Within ML-r2SCAN meta-GGA, tetragonal ordered ZnTe0.25S0.75 (#121) is found to have a r2SCAN electronic dielectric constant of 6.1.
rhombohedral tungsten sulfoselenide (#160) was studied in ML-r2SCAN meta-GGA, where its high-frequency relative permittivity equals 12.
rhombohedral Na3AuO2 (#167) was studied in ML-HSE06 hybrid DFT, where its high-frequency relative permittivity equals 3.4.
Within ML-HSE06 hybrid DFT, monoclinic AgAl(SO4)2 (#12) is found to have a high-frequency relative permittivity of 2.6.